Machine-learning estimates (not simulated directly).

ML-DFT-HSE06 run on ZnInAsTe [R3m], point defect Sn_In (remark: further charges may be stable) finished: charge-state transition level (+/0) referenced to the VBM = 1.03 eV
ML-DFT-HSE06 run on barium aluminum silicate [C2/c], point defect V_Si (remark: further charges may be stable) finished: charge-state transition level (+/0) referenced to the VBM = 2.21 eV
ML-DD-RSH-CAM run on Bi4Se3S3 [Pmc21], Cl on Se's site (remark: further charges may be stable) finished: charge-state transition level (+/0) referenced to the VBM = 1.63 eV
ML-r2SCAN with HSE06 band edges run on diboron trioxide [Cmc21], point defect F_O (remark: further charges may be stable) finished: charge-state transition level (+/0) referenced to the VBM = 6.39 eV
ML-r2SCAN+rVV10 with HSE06 band edges run on Zn2SnSe4 [I-4], point defect Sb_Sn (remark: further charges may be stable) finished: charge-state transition level (+/0) referenced to the VBM = 1.06 eV
ML-DFT-HSE06 run on CdInPS [R3m], point defect F_S (remark: further charges may be stable) finished: charge-state transition level (+/0) referenced to the VBM = 1.52 eV
ML-DFT-HSE06 run on ordered Mg0.8Cd0.2S [I-4m2], point defect S_i (remark: further charges may be stable) finished: charge-state transition level (+/0) referenced to the VBM = 0.62 eV
ML-r2SCAN with HSE06 band edges run on Sr3P14 [P21/c], point defect C_P (remark: further charges may be stable) finished: charge-state transition level (+/0) referenced to the VBM = 0.66 eV
ML-r2SCAN with HSE06 band edges run on Rb2MnSe2 [Ibam], point defect Si_Se (remark: further charges may be stable) finished: charge-state transition level (+/0) referenced to the VBM = 0.89 eV
ML-DFT-HSE06 run on Er2HfS5 [Pnma], P on S's site (remark: further charges may be stable; 4f levels left out) finished: charge-state transition level (+/0) referenced to the VBM = 0.79 eV
ML-r2SCAN with HSE06 band edges run on strontium hexafluorozirconate [Cmme], point defect V_F (remark: further charges may be stable) finished: charge-state transition level (+/0) referenced to the VBM = 7.66 eV
ML-DFT-HSE06 run on potassium antimony hexafluoride [R-3m], point defect V_F (remark: further charges may be stable) finished: charge-state transition level (+/0) referenced to the VBM = 4.69 eV